Task: estimate the ML-r2SCAN with HSE06 band edges result for Al on Si's site in Ca2Si (Pnma) (in the growth that favours it most) (remark: further charges may be stable).
Answer: formation energy (E_F = E_g/2) 0.47 eV

Q: What does ML-PBEsol + SOC give for ZnPtIn2 (Cmcm)?
A: The ρ(300 K) is 18.0 uOhm cm.